1. InN (Fm-3m), Mg on In's site: ML-r2SCAN with HSE06 band edges (remark: further charges may be stable) transition level above valence band (0/-1) 0.0 eV
2. IrP3O9 (P-1), vacant O site: ML-HSE06 (remark: further charges may be stable) transition level above valence band (0/-1) 3.2 eV
3. KSiAsTe (P21/c), Al on K's site: ML-HSE06 (remark: further charges may be stable) transition level above valence band (0/-1) 1.6 eV
4. KCu2NbSe4 (Ama2), antisite Cu on the K sublattice: ML-r2SCAN+rVV10 with HSE06 band edges (remark: further charges may be stable) transition level above valence band (0/-1) 2.2 eV